Every entry in this file is a machine-learned estimate of what the listed functional would return, not a calculated or measured result. Some random noise has been added.

The trap binding energy (last interstitial only, all species neutral, positive if trapped) obtained with ML-predicted HSE06 for the Ti_i defect attached to the S3V cluster in Ge is 2.0 eV.
The interstitial trapping energy obtained with ML-predicted HSE06 for the complex formed when one Ti atom in an interstitial position joins a cluster of two Ga substituted next to a vacancy in Si (Fd-3m) (remark: all defects neutral) is 1.9 eV.
The ML-predicted HSE06 complex binding energy (sum of the two neutral formation energies minus that of the neutral pair) for bulk 2H-WSe2 with the Ni_W substitutional defect sitting right next to interstitial Mo is 3.58 eV.
Note that the ML-predicted HSE06 pair binding strength (energy by which the neutral pair lies below its separate neutral constituents) for a complex of one Cu atom in place of a host Y atom and C occupying one O site at nearest-neighbour separation in bixbyite Y2O3 is 3.1 eV.
The ML-predicted r2SCAN data give the segregation energy per dopant atom for the F_i defect at the boundary between Si(001) and a film of amorphous SnO2 (remark: an idealized interface; a learned potential made the glass) as about -2.14 eV.
For Al at an interstitial site located at the Ge(110)/YSi boundary (remark: an idealized interface), we find the ML-predicted r2SCAN interface segregation energy (lowest-energy interface site minus semiconductor bulk site) to be -2.84 eV.
Based on ML-predicted r2SCAN, the solute segregation energy (energy with the dopant at its preferred interface site less that with it in the semiconductor) for an extra C atom between lattice sites sitting between the Au3Cu film and the Si(001) surface (remark: an idealized interface) is estimated at -1.5 eV.
The table lists the ML-predicted r2SCAN interface segregation energy (referenced to the dopant inside the semiconductor, negative if the best interface site attracts it) for a single C interstitial at the boundary between SiGe(001) and a film of Ru (remark: an idealized interface) as -2.5 eV.
